La₅Mn₄Co₁₂Sn₂Ge₁₄ [Immm, #71]
functional: ML-r²SCAN
reflectance (550 nm): 46.4 %